Neural-network predictions for possibly hypothetical materials.

With ML-r2SCAN, we obtain for the (0001) surface plane of Pd3NiBa6S2 (No. 166) a surface energy of 0.39 J/m2.
Calculations on the (0 0 1) surface plane of CuPdDySi2 (No. 119) with ML-r2SCAN yield a surface energy of 1.85 J/m2.
Calculations on the (0 0 1) surface plane of ReVN4H4 (No. 51) with ML-r2SCAN yield a surface energy of 0.17 J/m2.
Calculations on the (111) surface of Ti2CuN3 (P-4m2) with ML-PBEsol yield a surface energy of 1.33 J/m2.